Output of a DFT surrogate for materials that may not exist (not simulated directly).

Formula & Space group & Functional & Constringence \\
\hline
C$_{5}$H$_{8}$Cu$_{2}$N$_{4}$ & No. 33 & ML-r2SCAN+rVV10 shifted to the HSE06 gap & 22 \\
Tm$_{2}$TeO$_{6}$ & No. 150 & ML-r2SCAN shifted to the HSE06 gap & 51 \\
AgSnF$_{5}$ & No. 15 & ML-r2SCAN shifted to the HSE06 gap & 46 \\
UO$_{2}$(TeO$_{4}$) & No. 14 & ML-r2SCAN shifted to the HSE06 gap + SOC & 21 \\
BaCaO2 & I41/amd & ML-r2SCAN shifted to the HSE06 gap & 31 \\
MgMn2(PO4)2 & P-1 & ML-r2SCAN+U shifted to the HSE06 gap & 66 \\
Zn$_{2}$VFeO$_{6}$ & No. 146 & ML-r2SCAN shifted to the HSE06 gap & 9 \\
HgAl$_{4}$O$_{7}$ & No. 15 & ML-r2SCAN shifted to the HSE06 gap & 38 \\
Cs$_{2}$CdHgBi$_{2}$Br$_{12}$ & No. 2 & ML-r2SCAN+rVV10 shifted to the HSE06 gap & 13 \\
K$_{3}$(B$_{12}$H$_{12}$)Cl & No. 166 & ML-r2SCAN shifted to the HSE06 gap & 45 \\
LiBaAuCl$_{6}$ & No. 163 & ML-r2SCAN shifted to the HSE06 gap & 9 \\
Ni$_{2}$CdF$_{8}$ & No. 97 & ML-r2SCAN shifted to the HSE06 gap & 10 \\
C$_{6}$H$_{4}$BO$_{2}$Cl & No. 15 & ML-r2SCAN+rVV10 shifted to the HSE06 gap & 24 \\
Cs$_{2}$BaS$_{2}$ & No. 72 & ML-r2SCAN+rVV10 shifted to the HSE06 gap & 17 \\
Ra$_{3}$SO$_{6}$ & No. 1 & ML-r2SCAN shifted to the HSE06 gap & 52 \\
SrGeOS & No. 57 & ML-r2SCAN shifted to the HSE06 gap & 15 \\
Na$_{3}$MoO$_{3}$N & No. 31 & ML-r2SCAN shifted to the HSE06 gap & 25 \\
ZnInVO$_{4}$ & No. 12 & ML-r2SCAN+U shifted to the HSE06 gap & 19 \\
Fr$_{2}$ZnTiO$_{4}$ & No. 82 & ML-r2SCAN shifted to the HSE06 gap & 35 \\
K$_{3}$Na$_{3}$Hf$_{3}$O$_{2}$F$_{22}$ & No. 163 & ML-r2SCAN shifted to the HSE06 gap & 61 \\
C$_{12}$H$_{12}$CoN$_{8}$S$_{2}$ & No. 164 & ML-r2SCAN+rVV10 shifted to the HSE06 gap & 34 \\
K$_{2}$LuScS$_{4}$ & No. 164 & ML-r2SCAN+rVV10 shifted to the HSE06 gap & 15 \\
H2 Na1 O8 P2 Sc1 & Cc & ML-r2SCAN shifted to the HSE06 gap & 64 \\
TlF$_{2}$ & No. 139 & ML-r2SCAN shifted to the HSE06 gap & 18 \\